Surrogate-model predictions

ML-predicted DFT (r2SCAN) gives sulfur hopping between interstitial positions in polar orthorhombic hafnia [No. 29] (neutral charge state) a migration barrier of 0.92 eV.